At the ML model of the study of adsorption in HSE06 (starting from r2SCAN's structures) level, the (010) surface of Ba<sub>2</sub>CuAl in Amm2 shows an adsorption energy of O by HSE06 of -2.16 eV.